Machine-learning estimates, not calculations

| Crystal | Space group | System | Method | Remark | (3+/2+) level relative to the valence band maximum [eV] |
|---|---|---|---|---|---|
| monoclinic HfO2 | P21/c | La on Hf's site next to interstitial Mn | surrogate HSE06 hybrid DFT | shallow levels aren't counted | 1.65 |